Machine-learning estimates, not calculations

When W(i) in charge state +6 in GeO2 (α-quartz) is calculated with ML-predicted r2SCAN, the energy barrier for diffusion (excluding formation) is 1.67 eV.

When Cu at a site normally held by Al adjacent to S occupying one O site in α-Al2O3 is calculated with ML-predicted HSE06, the binding energy for E_F pinned at the conduction band's bottom is 0.81 eV.

When the nearest-neighbour pair of the P-on-C substitution and the Si monovacancy in 4H-SiC is calculated with estimated HSE06 (remark: shallow levels aren't counted), the E(0/-1) − E_VBM is 1.74 eV.

When substitutional fluorine on the silicon sublattice next to a sodium atom at an interstitial site in c-Si is calculated with estimated HSE06 (remark: shallow levels aren't counted), the transition level above valence band (+1/0) is 0.5 eV.